formula, symmetry, system, method, remark, result
ordered LuBr₀.₁₂₅Cl₀.₈₇₅O, P1, "(101) surface, from the bulk band edges", ML-DFT-HSE06, -, ionization energy 7.6 eV
Ni₂MnO₃, P3̄m1, V_O, ML-DD-RSH-CAM, further charges may be stable, transition level above valence band (+1/0) 1.8 eV